Estimates for ideal, clean interfaces

Q: What does ML-r²SCAN+rVV10 give for tetragonal TiAl3(112)/orthorhombic HfSi(210)?
A: The work of separation is 3.06 J/m².

Task: estimate the ML-r²SCAN+rVV10 result for WC-type ZrTe(11-20)/orthorhombic AuSn4(001).
Answer: work of separation 1.23 J/m²

Q: What does ML-r²SCAN+rVV10 give for tetragonal BiOBr(001)/orthorhombic Sr2Si(001)?
A: The work of separation is 0.68 J/m².

Q: What does ML-r²SCAN+rVV10 give for hexagonal Ta2AlC(0001)/α2-Ti3Al(10-10)?
A: The work of separation is 4.74 J/m².